{"formula": "Sr3Al3NbSi2O14", "sg": "P321", "xc": "ML-r2SCAN", "electron effective mass m* [m₀]": 5.2}
{"formula": "amorphous In41Mg33Sn26 oxide", "xc": "ML-r2SCAN+rVV10", "remark": "a learned potential made the glass", "ΔE_f [eV atom⁻¹]": -2.07}
{"formula": "Si0.42Sr0.38Sc0.2O1.05N0.314 glass", "xc": "ML-r2SCAN", "remark": "a learned potential made the glass", "formation energy E_f [eV atom⁻¹]": -2.79}
{"formula": "Co1 Ti3 Zr2", "sg": "P4132, No. 213", "xc": "ML-r2SCAN+rVV10", "formation energy [eV atom⁻¹]": -0.03}
{"formula": "Ge5 Ta2 Ti4", "sg": "Ibam, No. 72", "case": "(110) face", "xc": "ML-r2SCAN", "γ_surf [J/m2]": 1.76}
{"formula": "ScSi(001) grown on PrAlO3(11-20)", "xc": "ML-r2SCAN+rVV10", "remark": "this method failed a lab check", "work of separation (WoS) [J/m2]": 1.52}
{"formula": "O3 Sn1 Ti1", "sg": "P21/m, No. 11", "case": "Al substitutional on Ti (AlTi)", "xc": "ML-r2SCAN+rVV10 with HSE06 band edges", "remark": "further charges may be stable", "(0/-1) level relative to the valence band maximum [eV]": 0.63}
{"formula": "ErZn12 contact to InP(100)", "xc": "ML-r2SCAN", "interfacial energy [J/m2]": 0.51}